Machine-learning estimates, not calculations

## LaCuOSe (102) covered by SrMg (100)
ML-predicted r²SCAN+rVV10 results
remark: this method failed a lab check: work of separation
work of separation W_sep: 1.2 J/m2

## P63/mmc MgMoN2(0001) on C2/m ZnV2O6(10-1)
ML-predicted r²SCAN+rVV10 results
work of separation W_sep: 2.4 J/m2

## BaAg5 (10-10) covered by TaO2 (110)
ML-predicted r²SCAN+rVV10 results
work of separation W_sep: 1.3 J/m2

## F-43m GaN(110) on P42/mnm MgSb2O6(100)
ML-predicted r²SCAN+rVV10 results
work of separation W_sep: 3.5 J/m2

## NdS2 (010) covered by FeNi (001)
ML-predicted r²SCAN+rVV10 results
remark: this method failed a lab check: work of separation
work of separation W_sep: 1.9 J/m2

## cubic CuI (100) covered by Fe (100)
ML-predicted r²SCAN+rVV10 results
remark: this method failed a lab check: work of separation
work of separation W_sep: 1.2 J/m2

## LiI (100) covered by Ti8C5 (01-12)
ML-predicted r²SCAN+rVV10 results
remark: this method failed a lab check: work of separation
work of separation W_sep: 0.5 J/m2

## P-3m1 CaMg2As2(0001) on I4/mmm Sr3Ti2O7(001)
ML-predicted r²SCAN+rVV10 results
work of separation W_sep: 1.2 J/m2

## P4/mbm Mo3B2(100) on Fm-3m TiN(100)
ML-predicted r²SCAN+rVV10 results
work of separation W_sep: 3.6 J/m2

## Ru2Si (010) covered by FePt (100)
ML-predicted r²SCAN+rVV10 results
work of separation W_sep: 4.3 J/m2

## Cu3Au (110) covered by LuIr2 (111)
ML-predicted r²SCAN+rVV10 results
work of separation W_sep: 3.5 J/m2

## Fd-3m LaNi2(110) on Fm-3m Au(111)
ML-predicted r²SCAN+rVV10 results
work of separation W_sep: 2.9 J/m2